These calculated values have been blurred a little, so none is exact.

Within the approximate r²SCAN approximation, the E_rel (lowest found at r = 3.43 Å, q = 0, zero at the nearest pair) for the complex formed by a Ca-for-Al substitution and a Cl-for-O substitution in α-aluminium oxide (R-3c, rhombohedral) takes the value about 0.28 eV.
Next is F on O's site next to a vacancy of Zr in monoclinic ZrO2 (P21/c) (remark: F_O–v_Zr can rearrange into a lower defect), where approximate r²SCAN puts the E_rel (lowest found at r = 4.57 Å, q = -3, zero at the nearest pair) at 0.91 eV.
Q: What is the approximate r²SCAN E_rel (lowest found at r = 2.52 Å, q = +1, zero at the nearest pair) for Ge on C's site next to N on C's site in C (Fd-3m)? A: about 1.17 eV.
For a system consisting of the complex formed by a Cl-for-S substitution and a Mo-for-W substitution in 2H-tungsten disulphide, the approximate r²SCAN E_rel (lowest found at r = 5.06 Å, q = +1, zero at the nearest pair) is 0.0 eV.
Using approximate r²SCAN, we find that the E_rel (lowest found at r = 4.5 Å, q = -1, zero at the nearest pair) for the complex formed by a C-for-O substitution and a F-for-O substitution in cubic indium sesquioxide is about 0.43 eV.
We report the approximate r²SCAN E_rel (lowest found at r = 5.36 Å, q = -4, zero at the nearest pair) for the complex formed by a Ca-for-La substitution and a vacancy on the La sublattice in rhombohedral lanthanum aluminum oxide (remark: Ca_La–v_La(-4) may not be converged) as 0.2 eV.
This section concerns the complex formed by an Al-for-Ga substitution and a Li-for-Ga substitution in alpha-gallium(III) nitride, whose E_rel (lowest found at r = 4.5 Å, q = -2, zero at the nearest pair) in approximate r²SCAN is 0.0 eV.
If you need the E_rel (lowest found at r = 4.33 Å, q = -2, zero at the nearest pair) for the complex formed by a Mg-for-Al substitution and a N-for-O substitution in corundum (aluminium oxide) (remark: Mg_Al–N_O(-2) is lower with its parts further apart), approximate r²SCAN gives -0.8 eV.
Density functional theory with approximate r²SCAN puts the E_rel (lowest found at r = 4.33 Å, q = +2, zero at the nearest pair) for the complex formed by a Si-for-Ge substitution and a vacancy on the O sublattice in argutite (germanium oxide) at about 0.3 eV.
